Estimates for ideal, clean interfaces

## Im-3m Ta(100) on Pm-3m Sr3BiN(100)
estimated r2SCAN+rVV10 results
remark: this method failed a lab check: work of separation
work of separation W$_{sep}$: 1.5 J/m^2

## Nb$_{2}$GaC(0001)/AgCl(110) interface
estimated r2SCAN+rVV10 results
remark: this method failed a lab check: work of separation
work of separation W$_{sep}$: 2.7 J/m^2

## WC(11-20)/ZrGe$_{2}$(010) interface
estimated r2SCAN+rVV10 results
work of separation W$_{sep}$: 3.6 J/m^2

## Ce(111) bonded to rutile-structured SiO$_{2}$(110)
estimated r2SCAN+rVV10 results
remark: this method failed a lab check: a work of adhesion's change between two substrates
work of separation W$_{sep}$: 1.9 J/m^2

## In(101) on Ta-ended Ta2B(001) (CuAl2 structure)
estimated r2SCAN+rVV10 results
remark: this method has passed no lab check, and failed one on pairs that react
work of separation W$_{sep}$: 2.6 J/m^2

## Pm-3m PrCd(110) on Pmc21 AlInN2(110) [wurtzite (10-10)]
estimated r2SCAN+rVV10 results
remark: this method failed a lab check: work of separation
work of separation W$_{sep}$: 2.4 J/m^2

## P63/mcm Hf5Si3(0001) on P63/mcm Hf5Al3N(0001)
estimated r2SCAN+rVV10 results
work of separation W$_{sep}$: 4.9 J/m^2

## SrSn(010)/Al(110) interface
estimated r2SCAN+rVV10 results
work of separation W$_{sep}$: 0.9 J/m^2

## Sn(100)/CaSe(100) interface
estimated r2SCAN+rVV10 results
remark: this method failed a lab check: work of separation
work of separation W$_{sep}$: 0.4 J/m^2

## V$_{2}$C(110)/V(100) interface
estimated r2SCAN+rVV10 results
work of separation W$_{sep}$: 4.9 J/m^2

## Mo(110) on K-ended KMgF3(001) (cubic perovskite structure)
estimated r2SCAN+rVV10 results
remark: this method failed a lab check: a work of adhesion's change between two substrates
work of separation W$_{sep}$: 0.3 J/m^2

## Zr$_{3}$Ge(100)/W$_{2}$B(001) interface
estimated r2SCAN+rVV10 results
work of separation W$_{sep}$: 4.5 J/m^2

## Mo$_{3}$B$_{2}$(100)/YSe(100) interface
estimated r2SCAN+rVV10 results
work of separation W$_{sep}$: 2.4 J/m^2

## LaSn$_{3}$(110)/SrHg(111) interface
estimated r2SCAN+rVV10 results
work of separation W$_{sep}$: 1.5 J/m^2

## ThIr$_{5}$(0001)/PrH$_{2}$(111) interface
estimated r2SCAN+rVV10 results
work of separation W$_{sep}$: 3.7 J/m^2

## Pd$_{5}$B$_{2}$(201)/tetragonal MoO$_{2}$(100) interface
estimated r2SCAN+rVV10 results
work of separation W$_{sep}$: 1.4 J/m^2

## YTaO$_{4}$(001)/RbI(100) interface
estimated r2SCAN+rVV10 results
work of separation W$_{sep}$: 0.6 J/m^2

## monoclinic HfO$_{2}$(11-1)/InI(010) interface
estimated r2SCAN+rVV10 results
work of separation W$_{sep}$: 0.5 J/m^2

## VP(10-10)/Co$_{2}$Al$_{9}$(001) interface
estimated r2SCAN+rVV10 results
work of separation W$_{sep}$: 2.9 J/m^2

## I4/mmm ZrH2(101) on Pnma NiSi(111)
estimated r2SCAN+rVV10 results
work of separation W$_{sep}$: 2.8 J/m^2

## P42/mnm RuO2(100) on C2/m Ga2O3(100)
estimated r2SCAN+rVV10 results
remark: this method failed a lab check: work of separation
work of separation W$_{sep}$: 1.1 J/m^2

## Al(100)/PdGe(011) interface
estimated r2SCAN+rVV10 results
work of separation W$_{sep}$: 2 J/m^2

## P6/mmm ZrB2(0001) on Fm-3m NaBr(110)
estimated r2SCAN+rVV10 results
remark: this method failed a lab check: work of separation
work of separation W$_{sep}$: 0.8 J/m^2

## Sr(10-10)/TiB(001) interface
estimated r2SCAN+rVV10 results
work of separation W$_{sep}$: 1.9 J/m^2

## NbAs(001)/YPtSb(110) interface
estimated r2SCAN+rVV10 results
remark: this method failed a lab check: work of separation
work of separation W$_{sep}$: 3 J/m^2

## YB$_{6}$(110)/PtAs$_{2}$(100) interface
estimated r2SCAN+rVV10 results
remark: this method failed a lab check: work of separation
work of separation W$_{sep}$: 2.1 J/m^2

## Bi(0001)/TlInSe$_{2}$(100) interface
estimated r2SCAN+rVV10 results
remark: this method failed a lab check: work of separation
work of separation W$_{sep}$: 0.3 J/m^2

## Ca$_{3}$Ti$_{2}$O$_{7}$(100)/NaYS$_{2}$(10-14) interface
estimated r2SCAN+rVV10 results
work of separation W$_{sep}$: 1.5 J/m^2

## HfB$_{12}$(110)/LiPb(10-11) interface
estimated r2SCAN+rVV10 results
work of separation W$_{sep}$: 2.4 J/m^2

## Ni$_{3}$S$_{2}$(01-12)/BaCl$_{2}$(100) interface
estimated r2SCAN+rVV10 results
remark: this method failed a lab check: work of separation
work of separation W$_{sep}$: 0.7 J/m^2

## Ni(100)/Cu$_{2}$SiS$_{3}$(010) interface
estimated r2SCAN+rVV10 results
remark: this method failed a lab check: work of separation
work of separation W$_{sep}$: 2.8 J/m^2

## Cu(111) bonded to C-terminated Ti$_{3}$AlC(111)
estimated r2SCAN+rVV10 results
remark: this method has passed no lab check, and failed one on pairs that react
work of separation W$_{sep}$: 3.4 J/m^2